ML-DFT (r2SCAN) gives BaCoGe2 (Cmcm) a plasma frequency of 2.6 eV. ML-DFT (r2SCAN) gives Ra<sub>3</sub>Ir<sub>2</sub>O<sub>7</sub> (I4/mmm, tetragonal) a plasma frequency of 2.7 eV. ML-DFT (r2SCAN) predicts that Y<sub>11</sub>Ag<sub>4</sub>In<sub>9</sub> (Cmmm, orthorhombic) has a plasma frequency of 2.5 eV. ML-DFT (r2SCAN) gives Sr<sub>8</sub>Ca<sub>7</sub>LaNi<sub>7</sub>Rh (Cmmm, orthorhombic) a plasma frequency of 2.0 eV. ML-DFT (r2SCAN) predicts that W<sub>2</sub>VB<sub>6</sub> (P6/mmm, hexagonal) has a plasma energy in r2SCAN of 6.8 eV. ML-DFT (r2SCAN) predicts that BaY<sub>3</sub>Al<sub>2</sub>Cu<sub>13</sub>Pd (P4/mmm, tetragonal) has a plasma frequency of 4.1 eV. ML-DFT (r2SCAN) predicts that Lu6In10Si7Ge2Pt3 (P-62m) has a plasma frequency of 3.0 eV. ML-DFT (r2SCAN) gives Y<sub>4</sub>NiLi (F-43m, cubic) a plasma frequency of 1.3 eV. ML-DFT (r2SCAN) predicts that Sc<sub>5</sub>Ca<sub>2</sub>Fe<sub>2</sub> (Pm-3n, cubic) has a plasma frequency of 1.8 eV. ML-r2SCAN, from the Fermi surface predicts that Al<sub>2</sub>In<sub>2</sub>Ge<sub>3</sub>Pd<sub>32</sub> (I4/mmm, tetragonal) has a mean plasma frequency of 3.5 eV. ML-DFT (r2SCAN) gives Cu15Pd (P-6m2) a plasma frequency of 7.2 eV. ML-DFT (r2SCAN) predicts that TiCo<sub>3</sub>Al<sub>2</sub> (Cmmm, orthorhombic) has a plasma frequency of 3.5 eV. ML-DFT (r2SCAN) predicts that ZrCuSn<sub>2</sub> (Cmcm, orthorhombic) has a plasma frequency of 3.6 eV. ML-DFT (r2SCAN) predicts that Zr<sub>3</sub>Ir<sub>5</sub> (P4/mmm, tetragonal) has a plasma frequency of 4.4 eV. ML-DFT (r2SCAN) gives NiP<sub>3</sub>Ge (Cmcm, orthorhombic) a plasma frequency of 3.7 eV. ML-DFT (r2SCAN) gives NiMgAg<sub>4</sub>Sn<sub>2</sub> (P3m1, trigonal) a plasma frequency of 5.8 eV. ML-DFT (r2SCAN) predicts that Fe<sub>6</sub>As<sub>2</sub>Te (C2/m, monoclinic) has a plasma frequency of 2.9 eV. ML-r2SCAN+rVV10 predicts that NdAuTe (P4/nmm, tetragonal) has a plasma frequency of 1.4 eV. ML-DFT (r2SCAN) gives La<sub>2</sub>Y<sub>7</sub>Sn<sub>2</sub>Ge<sub>4</sub>Te<sub>15</sub> (Amm2, orthorhombic) a plasma frequency of 3.0 eV. ML-DFT (r2SCAN) gives Ba3La8Ca3 (P1) a plasma frequency of 1.2 eV. ML-DFT (r2SCAN) gives Er<sub>2</sub>Hf<sub>3</sub>ScAl<sub>14</sub>Fe<sub>14</sub> (Pmmm, orthorhombic) a plasma frequency of 2.2 eV. ML-DFT (r2SCAN) predicts that Rh3CuTa4 (P4/mmm) has a plasma frequency of 5.8 eV. ML-DFT (r2SCAN) gives Cr<sub>2</sub>Pt<sub>2</sub>Zn<sub>3</sub> (C2/m, monoclinic) a plasma frequency of 3.0 eV. ML-DFT (r2SCAN) gives Ca<sub>2</sub>Pt<sub>4</sub>AgSb<sub>3</sub> (P-4m2, tetragonal) a plasma frequency of 4.3 eV. ML-DFT (r2SCAN) predicts that PdPtAl2 (Fm-3m) has a plasma frequency of 8.1 eV. ML-DFT (r2SCAN) gives CaLaIr<sub>2</sub>Al (Imm2, orthorhombic) a plasma frequency of 3.7 eV. ML-r2SCAN, from the Fermi surface predicts that Hf<sub>3</sub>GaPdN (P6<sub>3</sub>/mmc, hexagonal) has a mean plasma frequency of 3.1 eV. ML-r2SCAN+rVV10 gives Sn4As3Se (I4mm) a plasma frequency of 5.7 eV. ML-DFT (r2SCAN) gives V6PdGe (Pm-3) a plasma frequency of 2.2 eV. ML-DFT (r2SCAN) predicts that LaTiCu2As2 (P-3m1) has a plasma frequency of 2.5 eV. ML-DFT (r2SCAN) predicts that Hf<sub>2</sub>Pd<sub>3</sub>Au<sub>3</sub> (R32, rhombohedral) has a plasma frequency of 3.9 eV. ML-DFT (r2SCAN) predicts that LiMnCoGe (F-43m) has a plasma frequency of 4.4 eV.